crystal	functional	remark	n-type Schottky barrier height [eV]
CuAu-type NbIr (100) on an orthorhombic BaZnOS (010) substrate	ML-r²SCAN+rVV10 with HSE06 band edges	this method failed a lab check	0.62
tetragonal Nb₄O₅ (100) on a tetragonal AgGaSe₂ (110) substrate	ML-r²SCAN+rVV10 with HSE06 band edges	this method failed a lab check	0.19
Fm-3m Au(111) on I41/amd TbPO4(100)	ML-r²SCAN+rVV10 with HSE06 band edges	this method failed a lab check; 4f levels left out	4.17
hexagonal WB₂ (0001) on a rhombohedral InSe (0001) substrate	ML-r²SCAN+rVV10 with HSE06 band edges	this method failed a lab check	0.48
P63/mcm Ti5Si3(10-10) on Pnma CaSnO3(001)	ML-r²SCAN+rVV10 with HSE06 band edges	this method failed a lab check	0.06
P63/mmc VP(10-10) on P42/mnm GeO2(100)	ML-r²SCAN+rVV10 with HSE06 band edges	this method failed a lab check	0.09
cubic FeRh (100) on a hexagonal InN (101̄0) substrate	ML-r²SCAN+rVV10 with HSE06 band edges	this method failed a lab check	-0.67
cubic VN (100) on a tetragonal La₂O₂Te (101) substrate	ML-r²SCAN+rVV10 with HSE06 band edges	this method failed a lab check	2.07
rhombohedral Bi (0001) on a cubic SrSe (100) substrate, fit 2	ML-r²SCAN+rVV10 with HSE06 band edges	this method failed a lab check	1.71
Cmce Ga(001) on Pnma SrIn2O4(100)	ML-r²SCAN+rVV10 with HSE06 band edges	this method failed a lab check	0.25
cubic Sr₃SnO (110) on an orthorhombic YF₃ (010) substrate	ML-r²SCAN+rVV10 with HSE06 band edges	this method failed a lab check	1.80
face-centered cubic Au (110) on a half-Heusler YPtSb (110) substrate	ML-r²SCAN+rVV10 with HSE06 band edges	this method failed a lab check	0.73
hexagonal TaSi₂ (0001) on a Nowotny–Juza LiZnN (110) substrate	ML-r²SCAN+rVV10 with HSE06 band edges	this method failed a lab check	0.17
cubic Laves phase NdMg₂ (110) on a tetragonal GeO₂ (100) substrate	ML-r²SCAN+rVV10 with HSE06 band edges	this method failed a lab check; 4f levels left out	-0.27
P63/mmc AuSn(10-11) on Imm2 SrSi6N8(100)	ML-r²SCAN+rVV10 with HSE06 band edges	this method failed a lab check	2.06
monoclinic TaAs₂ (100) on an orthorhombic La₂TiO₅ (100) substrate	ML-r²SCAN+rVV10 with HSE06 band edges	this method failed a lab check	1.58
tetragonal Mn₂Au (001) on a rhombohedral CuInO₂ (011̄2) substrate	ML-r²SCAN+rVV10 with HSE06 band edges	this method failed a lab check	0.23
Pm-3m TmTl(111) on Fm-3m ScN(100)	ML-r²SCAN+rVV10 with HSE06 band edges	this method failed a lab check; 4f levels left out	-0.14
hexagonal Cr₂AlC (101̄0) on a cubic BP (110) substrate	ML-r²SCAN+rVV10 with HSE06 band edges	this method failed a lab check	1.13
hexagonal NiSb (101̄0) on a cubic Cu₃TaS₄ (100) substrate	ML-r²SCAN+rVV10 with HSE06 band edges	this method failed a lab check	1.73
hexagonal Zr₅Al₃C (101̄0) on a monoclinic In₂Ge₂O₇ (110) substrate, fit 2	ML-r²SCAN+rVV10 with HSE06 band edges	this method failed a lab check	-0.27
Pnnm PtGe2(110) on P4/nmm PbClF(001)	ML-r²SCAN+rVV10 with HSE06 band edges	this method failed a lab check	0.75
Fm-3m Ir(100) on I-42m Cu2ZnGeS4(001)	ML-r²SCAN+rVV10 with HSE06 band edges	this method failed a lab check	0.80
orthorhombic Pd₂B (110) on an Al₂Se₃ (101̄0) (P6₁) substrate	ML-r²SCAN+rVV10 with HSE06 band edges	this method failed a lab check	1.68